Estimates, from a fitted model

Columns: ML-estimated room-temperature thermal conductivity [W/(m K)]; ML-estimated characteristic Debye temperature [kelvins]; ML-estimated atomic volume [Å³]
As1 Co1 Ni1 = 10.4 326 12.1
ZrIrP = 7.1 377 15.3
Er7 Ni2 Se2 = 2.79 216 24
I1 Mn1 S3 = 1.84 189 26
AlP2 = 8.5 533 17.7
La1 O6 Pb2 Ta1 = 1.12 284 15.2
Cu0.14Ag0.86I = 0.236 108 33
Cd2SiS4 = 1.60 248 23
As1 S6 Tl9 = 0.416 112 28
Mg2Ge0.5Si0.5 = 4.09 521 22
Ba5 Cl1 Cr3 O12 = 1.39 291 17.6
Gd0.96V0.04S1.007O0.015 = 10.0 273 22
Y5Sm3O12 = 4.96 440 15.1
hexagonal Gd1 H1 Se1 (P63/mmc, #194) = 3.39 310 17.5
Sc2CuBiTe4 = 1.07 189 28
Cu1.12Sc0.98Sb0.36Yb0.54 = 19.8 260 19.9
La1 Ni1 = 19.1 170 23
MgIn2GeSe6 = 1.04 200 27
Hf0.83GeTe3.99O0.01 = 0.90 174 29
MgAg1.94Cs0.06SnSe4 = 0.59 178 27
Ba0.54Mg0.46F2 = 2.24 350 14.6
O5 Pr2 Ti1 = 2.76 424 14.8
Bi1 S1 Sb1 Se2 = 0.67 185 27
Cd1 Ir1 O3 = 4.71 347 11.6
Ca1 Cd1 S2 = 2.40 311 22
SeMg2Sb2 = 2.34 227 29
Mg8SiSn3 (Fm-3m) = 3.73 385 25
monoclinic ordered Rb0.5Li1.5O (C2/m, #12) = 2.87 419 12.8
In1 Li3 O6 Rb3 Tb1 = 1.32 337 15.3
Dy2 Ho3 La1 S9 = 1.22 277 23
Br5 K1 Pb2 = 0.394 124 31
Au3 Sb1 Se4 = 0.81 140 25